Formula & Symmetry & System & Theory & Remark & Result \\
\hline
Sr7Zn2In4Sn6Br2 & R3m & - & ML-r²SCAN+rVV10 & - & bulk elastic modulus 39 GPa \\
Ge$_3$SeS$_5$ & P31m & - & ML-r²SCAN+rVV10 & - & predicted band gap E$_g$ 0.7 eV \\
(010) strontium metaborate surface & P2$_1$/c & from the bulk band edges & ML-HSE06 & - & ionization potential (IP) 7.4 eV \\
Pm-3m Cu3Au(100) on Fm-3m BaSe(100) & - & - & ML-r²SCAN+rVV10 with HSE06 band edges & this method failed a lab check & n-type SBH 0.5 eV \\
La4Y3VO13 & I41/amd & - & ML-r2SCAN & - & static dielectric constant κ 19 \\
Nb$_3$Ir contact on GaN(0001) & - & - & ML-r²SCAN with HSE06 band edges & this method failed a lab check & n-type SBH 0.7 eV \\
Al2Nb3 & R-3m & - & ML-r²SCAN+rVV10 & - & modulus of rigidity (G) 68 GPa \\
CaSb$_4$Te$_7$ & P$\bar{3}$m1 & - & ML-r2SCAN & - & ε$_{inf}$ 24 \\
Sr$_3$HgTe$_4$ & P$\bar{4}$3m & Sr$_\text{Hg}$, at the defect's most favorable μ limit & ML-r²SCAN+rVV10 with HSE06 band edges & further charges may be stable & formation energy ΔE$_f$ with the Fermi level at the center of the bandgap 0.7 eV \\
(135) NaInTe$_2$Se$_6$ surface & Fdd2 & - & ML-r2SCAN & - & ionization potential (IP) 5.3 eV \\
amorphous Si48Hf27La25 oxide & - & - & ML-r2SCAN & a learned potential made the glass & energy of formation -3.2 eV/atom \\
Ba$_4$In$_2$Se$_2$S$_5$ & P4/mbm & - & ML-HSEsol & - & ε$_{inf}$ 5.3 \\